According to ML-r2SCAN, Ni3Zn on amorphous SiO2 (remark: a learned potential made the glass; this method failed a lab check) has an effective work function of 4.18 eV. According to ML-r2SCAN, Sc5Au4Zn in P4/mmm, No. 123 has a formation energy of -0.78 eV per atom. At the ML-PBEsol level, Er3In2CuGe2As in Amm2, No. 38 shows a formation energy of -0.72 eV per atom. According to ML-r²SCAN+rVV10 with HSE06 band edges, cubic Y2Ti2O7(110) grown on cubic ZnS(110) has a valence offset (film less substrate) of -1.80 eV. At the ML-r²SCAN+rVV10 with HSE06 band edges level, Fd-3m ZnGa2O4(100) on P42/mnm TiO2(101), fit 4 shows a valence offset (film less substrate) of -1.31 eV. According to ML-r²SCAN+rVV10, In2SnS5 in P1, No. 1 (calculated at 300 K) has an isotopically pure lattice thermal conductivity of 1.55 W/(m K). At the ML-r2SCAN level, Pt in dilute solid solution in Pd in Fm-3m, No. 225 shows a heat of solution from its element of -0.10 eV. At the ML-r2SCAN level, a (10-12)-oriented Cs2VI5Cl surface in P3m1, No. 156 shows a surface energy of 0.08 J/m². According to ML-r²SCAN+rVV10, Na2PtBrCl3 in Imm2, No. 44 has a bulk modulus of 21.7 GPa. At the ML-HSE06 on a learned potential's paths level, diffusion of interstitial Hg in HgB4As4Se in P213, No. 198 (ion charge: 2, path: the easiest) shows a migration barrier of 0.44 eV. According to ML-r2SCAN, an amorphous SiO2–HfO2 dielectric stack incorporating an interlayer of tellurium oxide (remark: a learned potential made the glass; this method failed a lab check; the HfO2 is largely crystalline) has a threshold shift of -0.913 V. According to ML-r2SCAN, a (0 1 1)-oriented Sc3Ir4Al surface in Pmmm, No. 47 has a surface energy of 2.28 J/m². According to ML-HSE06, Bi2CoSnO6 in R-3m has an electronic permittivity of 5.49. At the ML-r2SCAN level, a (3 1 -4)-oriented AcRhGe3 surface in C2/m, No. 12 shows a work function of 3.75 eV. According to ML-HSE06 + SOC, the interface of GaAsP (P content 50%) with AlAsP (P content 68.75%), (001) orientation, at the in-plane lattice constant of GaAs (remark: this method failed a lab check) has an electron barrier from the first layer into the second of -0.48 eV. According to ML-r2SCAN, a (10-11)-oriented Fe4CoSi2 surface in R-3m, No. 166 has an adsorption energy of O by r2SCAN of -0.82 eV. At the ML-r²SCAN with HSE06 band edges level, S vacancy in MgZn2S3 in Imm2 (in the growth that favours it most) (remark: further charges may be stable) shows a formation energy with Fermi level in mid gap of 2.18 eV. According to ML-r2SCAN, a neutral La vacancy in La3CoGe3 in C2/m (La-rich) has a formation energy of 2.85 eV. At the ML-r²SCAN+U level, TlVF4 in P2/c, No. 13 shows a formation energy of -2.83 eV per atom. At the ML-r2SCAN level, Tl solute in Ag at 400 K shows a free energy of segregation to grain boundaries of -0.28 eV. At the ML-r²SCAN+rVV10 with HSE06 band edges level, S-site P in PbBiCu4FeS6 in Pmc21, No. 26 (under the most favorable growth conditions for the defect) (remark: further charges may be stable) shows a formation energy with Fermi level in mid gap of 0.89 eV. At the ML-r2SCAN level, Bi4Pd3Pt3S24 in Fm-3m, No. 225 shows a predicted band gap of 0.23 eV. At the ML-r²SCAN+U and HSE06 level, Zn2ZrO4 in P4322, No. 95 shows an electronic permittivity of 3.94. According to ML-r²SCAN+rVV10, a (0 0 1)-oriented Hf2As surface in I4/mmm, No. 139 has a surface energy of 1.84 J/m². According to ML-r²SCAN+rVV10, K2Ca3Cl8 in C2/m, No. 12 (remark: without LO-TO splitting) has a highest zone-center phonon frequency of 267 cm⁻¹. According to ML-r2SCAN, CuBe2GaS4 in Pm, No. 6 has a hole mass of 0.77 m_e. At the ML-r²SCAN+rVV10 level, a (0 0 1)-oriented Sr3HoSb3 surface in P21/c, No. 14 shows a surface energy of 0.66 J/m². According to ML-r2SCAN, YWFe11 in Imm2, No. 44 has a plasma frequency of 2.65 eV. At the ML-r2SCAN level, Zn3Fe5P4 in Cmmm, No. 65 shows a predicted band gap of 0.00 eV. At the ML-r2SCAN level, Li2Ga2SiSe6 in Cc, No. 9 shows a predicted band gap of 2.54 eV. At the ML-r²SCAN+rVV10 level, the (120) surface of ZnGa2GeP4 in Pmn21 shows a surface energy of 0.95 J/m². According to ML-r2SCAN, a WAl electrode on a-HfO2 (remark: a learned potential made the glass) has a unrelaxed work of separation of 2.22 J/m².